# Estimates from a network trained on simulations for real and hypothetical materials (not first-principles results)

Lu5CrSi6Sn4 (space group Pm-3) by ML-r2SCAN → quasi-static Q_LSPR (−ε1/ε2) at 633 nm 0.1
AlZn4Co6Sn4Pt4 (space group C2/m) by ML-r2SCAN → quasi-static Q_LSPR (−ε1/ε2) at 633 nm 0.1
HfZr2Pd (space group P4/mmm) by ML-r2SCAN → quasi-static Q_LSPR (−ε1/ε2) at 633 nm 0.4
Ca2SbGa5 (space group Cmcm) by ML-r2SCAN → quasi-static Q_LSPR (−ε1/ε2) at 633 nm 0.0
Pd5ZnSi2 (space group Pbam) by ML-r2SCAN → quasi-static Q_LSPR (−ε1/ε2) at 633 nm 0.3
BaLaY3FeIr (space group Cm) by ML-r2SCAN → quasi-static Q_LSPR (−ε1/ε2) at 633 nm 0.1
Nd4Pd10Ni21 (space group C2/m) by ML-r2SCAN → quasi-static Q_LSPR (−ε1/ε2) at 633 nm 0.3
Sr2TiSn3Sb4W3Au (space group Cmcm) by ML-r2SCAN → quasi-static Q_LSPR (−ε1/ε2) at 633 nm 0.0